Estimates, from a fitted model

# ML-estimated bandgap [eV]
Na2AgAsS4 2.3
Mg0.02Fe0.98NbO4 1.9
ZrBr2.53Cl0.7 1.2
EuTl2GeSe4 1.6
Cd0.8Sn0.2S 2.1
ZnInSbTe (space group R3m, no. 160) 1.0
KSn2BiO6 3.1
Ca2Cu0.08Cd0.92TeO6 3.5
Cu2GeSe1.67S1.33 1.3
RbSrF3 10.3
NaInS0.67Se1.33 2.6
Cs2NaPr0.2Nd0.8Cl6 6.6
La2.85Bi0.15CuSnSe7 1.6
Ba6FeC2N7 1.3
RhSbS3 1.0
Cs0.04K0.96Br 7.2
AlCuSnS4 1.5
Ga2O2.92Se0.08 4.6
K2Zn(GeSe3)2 2.2
CeAs2H2O6 3.1
In1.65Ag0.71Se2.29 1.2
La3(BiO3)S3 1.8
RbAlS2 (space group I4/mcm, no. 140) 4.6
Ba3Zn3TeP0.06As1.94O14 3.9
In2(TiO3)3 3.4
BaMnIrSe6 0.76
CsCuSnSe3 1.2
Sc1.97Lu0.03P3N7 3.8
KIn(BrO3)4 (space group P-1, no. 2) 4.8
CsC4O3Cu2H4P0.5I0.5 2.6
NdPS 1.3
AgZn2AlSe4 2.4